Surrogate-model predictions

| crystal | method | remark | work of separation [J/m²] |
|---|---|---|---|
| orthorhombic BaZnF$_{4}$(010) with a cubic HfB$_{12}$(110) overlayer | surrogate r2SCAN+rVV10 | this method failed a lab check: work of separation | 1.3 |
| tetragonal HgI$_{2}$(001) with a tetragonal BaO$_{2}$(001) overlayer | surrogate r2SCAN+rVV10 | - | 0.3 |
| P4/mmm MnAl(001) on Fm-3m CaTe(100) | surrogate r2SCAN+rVV10 | this method failed a lab check: work of separation | 1.09 |
| SiO$_{2}$(100) [P4$_{1}$2$_{1}$2] with a tetragonal Ti$_{5}$Se$_{4}$(100) overlayer | surrogate r2SCAN+rVV10 | this method failed a lab check: work of separation | 1.72 |
| Fm-3m CoSi2(110) on Immm K2PtS2(001) | surrogate r2SCAN+rVV10 | this method failed a lab check: work of separation | 0.51 |
| hexagonal perovskite Ba$_{5}$Ta$_{4}$O$_{15}$(0001) with a cubic ZnAl$_{2}$O$_{4}$(111) overlayer | surrogate r2SCAN+rVV10 | - | 2.29 |
| monoclinic PbTi$_{3}$O$_{7}$(101) with a fluorite-type PtIn$_{2}$(111) overlayer | surrogate r2SCAN+rVV10 | this method failed a lab check: work of separation | 0.64 |
| hexagonal Ti$_{5}$Si$_{3}$(10-10) with a cubic YIr$_{2}$(110) overlayer | surrogate r2SCAN+rVV10 | - | 5.9 |
| 413 MAX phase AlTi$_{4}$N$_{3}$(0001) with a C40 NbGe$_{2}$(10-10) overlayer | surrogate r2SCAN+rVV10 | - | 3.93 |
| cubic MnO(100) with a rhombohedral Ca$_{2}$PI(10-14) overlayer | surrogate r2SCAN+rVV10 | - | 0.67 |
| Imm2 Cu2SnTe3(101) on Fm-3m PbS(111) | surrogate r2SCAN+rVV10 | this method failed a lab check: work of separation | 0.4 |
| monoclinic Ta$_{2}$Te$_{3}$(20-1) with a cubic FeRh(110) overlayer | surrogate r2SCAN+rVV10 | - | 1.15 |